Estimated by a model fitted to DFT

- NaTmS2(10-14) (R-3m) covered by Ni3Sn4(100) (C2/m): surrogate r²SCAN+rVV10 (remark: this method failed a lab check: work of separation) ideal work of separation (W_sep) 1.36 J m⁻²
- P4/mbm Hf3Ge2(110) on P63/mmc Zr(10-10): surrogate r²SCAN+rVV10 ideal work of separation (W_sep) 3.74 J m⁻²
- Al2Ge2O7(110) (C2/c) covered by TaSi2(10-11) (P6422): surrogate r²SCAN+rVV10 (remark: this method failed a lab check: work of separation) ideal work of separation (W_sep) 1.53 J m⁻²
- Pm-3m YbIn(111) on I-42m V3S(101): surrogate r²SCAN+rVV10 ideal work of separation (W_sep) 2.52 J m⁻²
- K2Se3(010) (Cmc21) covered by TiSe(10-10) (P63/mmc): surrogate r²SCAN+rVV10 (remark: this method failed a lab check: work of separation) ideal work of separation (W_sep) 1.46 J m⁻²
- V5Si3(100) (I4/mcm) covered by PtAl(100) (P213): surrogate r²SCAN+rVV10 ideal work of separation (W_sep) 4.21 J m⁻²
- P6/mmm ZrB2(10-11) on Fm-3m LaSb(100): surrogate r²SCAN+rVV10 ideal work of separation (W_sep) 2.06 J m⁻²
- Im-3m Na(110) on Fm-3m Au(110): surrogate r²SCAN+rVV10 ideal work of separation (W_sep) 1.91 J m⁻²
- RbTmS2(0001) (R-3m) covered by SrMg2N2(0001) (P-3m1): surrogate r²SCAN+rVV10 ideal work of separation (W_sep) 0.2 J m⁻²
- K3Bi(10-10) (P63/mmc) covered by Co2Al9(101) (P21/c): surrogate r²SCAN+rVV10 (remark: this method failed a lab check: work of separation) ideal work of separation (W_sep) 0.97 J m⁻²
- SrY2O4(001) (Pnma) covered by CdP2(010) (Pna21): surrogate r²SCAN+rVV10 ideal work of separation (W_sep) 0.79 J m⁻²
- BaCl2(001) (Pnma) covered by Zn(0001) (P63/mmc): surrogate r²SCAN+rVV10 (remark: this method failed a lab check: work of separation) ideal work of separation (W_sep) 0.39 J m⁻²
- Mo2GaC(10-12) (P63/mmc) covered by TaB2(10-11) (P6/mmm): surrogate r²SCAN+rVV10 ideal work of separation (W_sep) 2.7 J m⁻²
- BaWO4(001) with an Ir(001) overlayer: surrogate r²SCAN+rVV10 (remark: this method failed a lab check: a work of adhesion's change between two substrates) separation work 1.07 J m⁻²
- C2/m CuAl(10-1) on Pm-3m LaMg(100): surrogate r²SCAN+rVV10 ideal work of separation (W_sep) 2.72 J m⁻²
- BaPd(010) (Cmcm) covered by Fe4N(111) (Pm-3m): surrogate r²SCAN+rVV10 ideal work of separation (W_sep) 1.68 J m⁻²
- TlInSe2(211) (I4/mcm) covered by ScSi(111) (Cmcm): surrogate r²SCAN+rVV10 (remark: this method failed a lab check: work of separation) ideal work of separation (W_sep) 0.98 J m⁻²
- Th(100) (Fm-3m) covered by V3Sb(100) (Pm-3n): surrogate r²SCAN+rVV10 ideal work of separation (W_sep) 2.95 J m⁻²
- CdCN2(01-12) (R-3m) covered by W2B(101) (I4/mcm): surrogate r²SCAN+rVV10 (remark: this method failed a lab check: work of separation) ideal work of separation (W_sep) 2.14 J m⁻²
- InGaP2(100) (P-4m2) [zincblende (110)] covered by Mg2Ge(110) (Fm-3m): surrogate r²SCAN+rVV10 ideal work of separation (W_sep) 1.04 J m⁻²
- I-42d AgAlS2(101) on Pmn21 Cu3PSe4(010): surrogate r²SCAN+rVV10 ideal work of separation (W_sep) 0.38 J m⁻²
- WS2(0001) (P63/mmc) covered by Mo5Si3(101) (I4/mcm): surrogate r²SCAN+rVV10 (remark: this method failed a lab check: work of separation) ideal work of separation (W_sep) 0.99 J m⁻²
- PbS(100) (Fm-3m) covered by NiB(110) (Cmcm): surrogate r²SCAN+rVV10 (remark: this method failed a lab check: work of separation) ideal work of separation (W_sep) 1.43 J m⁻²
- TiSi2(010) (Cmcm) covered by NdPt2(100) (Fd-3m): surrogate r²SCAN+rVV10 ideal work of separation (W_sep) 3.54 J m⁻²